Estimates for ideal, clean interfaces

| Compound | Functional | Remark | Result |
|---|---|---|---|
| I4/mmm Rb2HgO2(001) on R-3m NaN3(01-12) | estimated r²SCAN+rVV10 | - | ideal work of separation (W_sep) 0.2 J/m^2 |
| Be(0001) on Ta2O5(110) (B-type pentoxide structure) | estimated r²SCAN+rVV10 | this method failed a lab check: a work of adhesion's change between two substrates | separation work 1.07 J/m^2 |
| rhodium(111) with a copper germanium telluride (010) overlayer | estimated r²SCAN+rVV10 | - | ideal work of separation (W_sep) 2.04 J/m^2 |
| rubidium auride oxide (110) with a zinc monoantimonide (100) overlayer | estimated r²SCAN+rVV10 | - | ideal work of separation (W_sep) 0.62 J/m^2 |
| beryllium aluminate (100) with a platinum tetrafluoride (010) overlayer | estimated r²SCAN+rVV10 | - | ideal work of separation (W_sep) 1.73 J/m^2 |
| Pm-3m KMgH3(110) on Pnma NdScO3(100) | estimated r²SCAN+rVV10 | - | ideal work of separation (W_sep) 1.96 J/m^2 |
| La₃TaO₇(110) with a zinc selenide (111)A overlayer | estimated r²SCAN+rVV10 | - | ideal work of separation (W_sep) 1.02 J/m^2 |
| AgIn₅Se₈(001) with an indium phosphide (100) overlayer | estimated r²SCAN+rVV10 | - | ideal work of separation (W_sep) 1 J/m^2 |
| bismuth oxyfluoride (001) with an yttrium dodecaboride (100) overlayer | estimated r²SCAN+rVV10 | this method failed a lab check: work of separation | ideal work of separation (W_sep) 0.97 J/m^2 |
| Nb₅Ge₃(101) with a fcc cobalt(100) overlayer | estimated r²SCAN+rVV10 | - | ideal work of separation (W_sep) 4.12 J/m^2 |
| Na₂PtO₂(011) with a dititanium oxide (101̄0) overlayer | estimated r²SCAN+rVV10 | this method failed a lab check: work of separation | ideal work of separation (W_sep) 1.43 J/m^2 |
| barium calcium tungstate (001) with a zinc telluride (110) overlayer | estimated r²SCAN+rVV10 | - | ideal work of separation (W_sep) 0.54 J/m^2 |
| rhombohedral alumina(0001) with an erbium arsenide (100) overlayer | estimated r²SCAN+rVV10 | this method failed a lab check: work of separation | ideal work of separation (W_sep) 1.34 J/m^2 |
| lutetium nitride (100) with a tantalum trisulfide (102̄) overlayer | estimated r²SCAN+rVV10 | this method failed a lab check: work of separation | ideal work of separation (W_sep) 0.62 J/m^2 |
| P63/mmc Be(10-10) on P21/m PbTi3O7(100) | estimated r²SCAN+rVV10 | this method failed a lab check: work of separation | ideal work of separation (W_sep) 1.08 J/m^2 |
| R-3c AlF3(10-14) on Fm-3m NaH(100) | estimated r²SCAN+rVV10 | - | ideal work of separation (W_sep) 0.46 J/m^2 |
| LaAsTe(001) with an AgScSe₂(101̄0) overlayer | estimated r²SCAN+rVV10 | - | ideal work of separation (W_sep) 0.71 J/m^2 |
| P63/mmc Nb2AlC(0001) on P-3m1 PtS2(0001) | estimated r²SCAN+rVV10 | this method failed a lab check: work of separation | ideal work of separation (W_sep) 2.99 J/m^2 |
| Ca₃AsN(100) with a sodium sulfide (110) overlayer | estimated r²SCAN+rVV10 | - | ideal work of separation (W_sep) 0.65 J/m^2 |
| Pm-3m HfRu(100) on Ibam Ti6Ge5(010) | estimated r²SCAN+rVV10 | - | ideal work of separation (W_sep) 4.55 J/m^2 |
| lanthanum yttrium oxide (100) with a Zr₃AlN(001) overlayer | estimated r²SCAN+rVV10 | this method failed a lab check: work of separation | ideal work of separation (W_sep) 1.92 J/m^2 |
| Nb₃S₄(101̄0) with a trimolybdenum silicide (100) overlayer | estimated r²SCAN+rVV10 | - | ideal work of separation (W_sep) 2.43 J/m^2 |
| LaCd(100) with a titanium diantimonide (112) overlayer | estimated r²SCAN+rVV10 | - | ideal work of separation (W_sep) 2.42 J/m^2 |
| germanium(100) with a hafnium digermanide (010) overlayer | estimated r²SCAN+rVV10 | this method failed a lab check: work of separation | ideal work of separation (W_sep) 1.79 J/m^2 |